A fitted model's guesses for materials that may not exist (not simulated directly).

ML-DFT (r2SCAN) predicts that an Au₃Pb/Al₂O₃ stack (remark: a learned potential made the glass) has a work per unit area to separate the interface without relaxation of 0.40 J m⁻².
ML-DFT (PBEsol) gives orthorhombic Pt₃Hg₃In(010) surface in Ama2 a surface energy γ of 0.76 J m⁻².
ML-HSE06 + SOC gives In₀.₄₃₇₅Al₀.₅₆₂₅As/In₀.₁₈₇₅Ga₀.₈₁₂₅As₀.₆₂₅P₀.₃₇₅, strained to In₀.₁₂₅Al₀.₈₇₅As (001) (remark: this method failed a lab check) a valence band offset E_v(first layer) − E_v(second layer) of -0.12 eV.
ML-hybrid DFT (HSE06) predicts that monoclinic SrCaSc₂O₅ in C2/m has an estimated band gap of 4.62 eV.
ML-hybrid DFT (HSE06) predicts that cubic bismuth pyrotitanate(311) surface in Fd3̄m (from the bulk band edges) has a VBM depth below vacuum of 6.61 eV.
ML-hybrid DFT (HSE06) predicts that a vanadium-on-strontium substitution in orthorhombic Sr₃AlAs₃ in Pnma (remark: further charges may be stable) has a transition level ε(1+/0) measured from the VBM of 0.40 eV.
ML-r2SCANh gives monoclinic Gd₃CdAlS₇ in C2/m (remark: without LO-TO splitting) an ω_max(Γ) of 472 cm-1.
ML-r2SCAN+rVV10 predicts that Ni(111) deposited on PbF₂(111) (remark: this method failed a lab check) has a W_sep of 0.82 J m⁻².
ML-r2SCAN+rVV10 gives Im-3m Fe(100) on Fm-3m TbTe(100) (remark: this method failed a lab check) a W_sep of 1.59 J m⁻².
ML-r2SCAN+rVV10 with HSE06 band edges predicts that Se on Mg's site in Mg5Se3S2 in Immm (in the growth that favours it most) (remark: further charges may be stable) has a defect formation energy at mid-gap of 1.80 eV.
ML-DFT (r2SCAN) gives monoclinic BaS₄O₁₃ in C2/c a hole mass of 21.0 mₑ.
ML-r2SCAN+rVV10 with HSE06 band edges predicts that Mo(110) deposited on CaMoO₄(112) has an n-SBH of 0.60 eV.
an ML model of a learned potential predicts that Ge₂₈Si₁₆Se₅₆ glass (at.%) has a mass density (ρ) of 3.97 g/cm³.
ML-r2SCAN+rVV10 gives TiSi₂(010) [Cmcm] grown on orthorhombic ScAlN₂(010) [wurtzite (10-10)] (remark: this method failed a lab check) a W_sep of 2.41 J m⁻².
ML-r2SCAN+rVV10 predicts that Ir(001) deposited on Ta₂C(011̄1) (remark: this method failed a lab check) has a W_sep of 5.43 J m⁻².
ML-r2SCAN+rVV10 predicts that triclinic Sr₉Al₂Ga₄Te₁₂S₆ in P1̄ has an estimated band gap of 1.85 eV.